Output of a DFT surrogate for real and hypothetical materials

We ran ML-HSE06 hybrid DFT on Sb on Sn's site in Ba2Sn (Pnma) (remark: further charges may be stable) and found that its (+1/0) defect level below the bottom of the conduction band is 0.0 eV.
When GdPt2O2 (I4/mmm) is calculated with ML-r2SCAN meta-GGA, the luminous transmittance of a 10 nm thick film is 54 %.